ML-DFT (r2SCAN) predicts that Ni3CoO6 in P-1 has a B_0 of 203 GPa.
ML-DFT (r2SCAN) predicts that Pd₇Cu₃ in C2/m, #12 has a B_0 of 178 GPa.
ML-DFT (r2SCAN) gives La₂Ni₁₅In₁₁ in Cm, #8 a B_0 of 115 GPa.
ML-DFT-PBEsol predicts that Hf2TeSe in R-3m has a B_0 of 112 GPa.
ML-DFT (r2SCAN) predicts that NaPt₂Zn₄ in P4₂/mnm, #136 has a B_0 of 99 GPa.
ML-DFT (r2SCAN) predicts that Ba₇RaC₄N₈O₄ in C2/c, #15 has a B_0 of 57 GPa.
ML-r2SCAN+rVV10 predicts that AlHTe in Pnnm, #58 has a B_0 of 20 GPa.
ML-DFT (r2SCAN) predicts that Hf₂Mn₃Fe in P6₃/mmc, #194 has a B_0 of 101 GPa.
ML-DFT (r2SCAN) predicts that AgMo₁₅Se₇S₁₄O₃ in I4̄m2, #119 has a B_0 of 66 GPa.
ML-DFT (r2SCAN) predicts that BCo₂OsC in P4/mmm, #123 has a B_0 of 287 GPa.
ML-DFT-PBEsol predicts that Rb3LiOsO4 in C2/c has a B_0 of 35 GPa.
ML-DFT (r2SCAN) predicts that CoNi₂K in P4/mmm, #123 has a B_0 of 43 GPa.